Estimated by a model fitted to DFT

ML-r²SCAN+rVV10 run on WC (11-20) [P-6m2] on a Si2N2O (100) [Cmc21] substrate (remark: this method failed a lab check: work of separation) finished: work per unit area to separate the interface into two free surfaces = 3.24 J/m2
ML-r²SCAN+rVV10 run on YPt2 (111) [Fd-3m] on a NaRhO2 (0001) [R-3m] substrate (remark: this method failed a lab check: work of separation) finished: work per unit area to separate the interface into two free surfaces = 1.11 J/m2
ML-r²SCAN+rVV10 run on ScNi2 (100) [Fd-3m] on an Yb (111) [Fm-3m] substrate finished: work per unit area to separate the interface into two free surfaces = 2.66 J/m2
ML-r²SCAN+rVV10 run on Imm2 Cu2SnTe3(101) on R-3m Bi2Te3(0001) (remark: this method failed a lab check: work of separation) finished: work per unit area to separate the interface into two free surfaces = 0.37 J/m2
ML-r²SCAN+rVV10 run on La (001) coating on ZrO2 (100) (polar orthorhombic hafnia structure) (remark: this method failed a lab check: a work of adhesion's change between two substrates) finished: reversible work per unit area to separate the interface into two free surfaces = 1.8 J/m2
ML-r²SCAN+rVV10 run on Fm-3m GeTe(100) on F-43m ZrCoBi(110) finished: work per unit area to separate the interface into two free surfaces = 1.57 J/m2
ML-r²SCAN+rVV10 run on FeNi (001) [P4/mmm] on an AlF3 (01-12) [R-3c] substrate (remark: this method failed a lab check: work of separation) finished: work per unit area to separate the interface into two free surfaces = 0.7 J/m2
ML-r²SCAN+rVV10 run on Hf3Ge2 (110) [P4/mbm] on a Ta2Ni (211) [I4/mcm] substrate finished: work per unit area to separate the interface into two free surfaces = 4.53 J/m2
ML-r²SCAN+rVV10 run on Ni3Si (100) [Pm-3m] on a NaLuS2 (10-14) [R-3m] substrate (remark: this method failed a lab check: work of separation) finished: work per unit area to separate the interface into two free surfaces = 1.86 J/m2
ML-r²SCAN+rVV10 run on I4/mmm NbPd3(001) on Fm-3m Li2O(111) (remark: this method failed a lab check: work of separation) finished: work per unit area to separate the interface into two free surfaces = 1.37 J/m2
ML-r²SCAN+rVV10 run on P63mc CdSe(11-20) on Pnma YAlO3(001) finished: work per unit area to separate the interface into two free surfaces = 0.5 J/m2
ML-r²SCAN+rVV10 run on C2/m Sr2Ru3O10(100) on Cmcm YSi(001) finished: work per unit area to separate the interface into two free surfaces = 2.84 J/m2
ML-r²SCAN+rVV10 run on TiAl (101) [P4/mmm] on a Ta2Si (101) [I4/mcm] substrate finished: work per unit area to separate the interface into two free surfaces = 3.86 J/m2
ML-r²SCAN+rVV10 run on Zr5Si3 (0001) [P63/mcm] on a KLaTe2 (0001) [R-3m] substrate (remark: this method failed a lab check: work of separation) finished: work per unit area to separate the interface into two free surfaces = 0.74 J/m2
ML-r²SCAN+rVV10 run on I4/mmm VNi3(001) on Fm-3m Rh(111) finished: work per unit area to separate the interface into two free surfaces = 5.75 J/m2
ML-r²SCAN+rVV10 run on ZnSe (110) [F-43m] on a K3P (0001) [P63/mmc] substrate finished: work per unit area to separate the interface into two free surfaces = 0.35 J/m2